Output of a DFT surrogate for materials that may not exist (not simulated directly)

ML-r2SCAN and HSE06 predicts that MnAl2SeS3 (P1) has a maximum shear piezoelectric response d_shear of 8 pC/N.

ML-r2SCAN+U and HSE06 predicts that Zr11AsO24 (P1, triclinic) has a maximum shear piezoelectric response d_shear of 19 pC/N.

ML-r2SCAN+U+rVV10 and HSE06 gives Na2OF8 (P1, triclinic) a maximum shear piezoelectric response d_shear of 16 pC/N.

ML-DFT (r2SCAN) gives CdB2O3F2 (P31m) a maximum shear piezoelectric response d_shear of 12 pC/N.

ML-r2SCAN+U and HSE06 gives RbMn(CO3)F (Pmn21) a maximum shear piezoelectric response d_shear of 8 pC/N.

ML-DFT (r2SCAN) predicts that Ta4Co5As5 (I-4) has a maximum shear piezoelectric response d_shear of 2.6 pC/N.

ML-DFT (r2SCAN) gives Cd17O21P3 (P21) a maximum shear piezoelectric response d_shear of 14 pC/N.

ML-r2SCAN+U and HSE06 gives BaGa2O(BO3)2 (R32, rhombohedral) a maximum shear piezoelectric response d_shear of 11 pC/N.

ML-DFT (r2SCAN) predicts that HoSm3V4O16 (C222) has a maximum shear piezoelectric response d_shear of 1.0 pC/N.

ML-r2SCAN+rVV10 and r2SCAN gives Bi2O2(IrO3) (Aem2, orthorhombic) a maximum shear piezoelectric response d_shear of 34 pC/N.

ML-r2SCAN and HSE06 gives Nd4MnOTe6 (P63mc, hexagonal) a maximum shear piezoelectric response d_shear of 12 pC/N.

ML-DFT (r2SCAN) predicts that MgZnCdHgS4 (P1, triclinic) has a maximum shear piezoelectric response d_shear of 13 pC/N.

ML-DFT (r2SCAN) predicts that KAu(BrO3)4 (C2, monoclinic) has a maximum shear piezoelectric response d_shear of 24 pC/N.

ML-DFT (r2SCAN) gives HgMgS2 (I-42d, tetragonal) a maximum shear piezoelectric response d_shear of 17 pC/N.

ML-DFT (r2SCAN) predicts that potassium acid carbonate (P212121, orthorhombic) has a maximum shear piezoelectric response d_shear of 9 pC/N.

ML-r2SCAN+rVV10 and r2SCAN predicts that At2ScGaO2Se2 (C2, monoclinic) has a maximum shear piezoelectric response d_shear of 17 pC/N.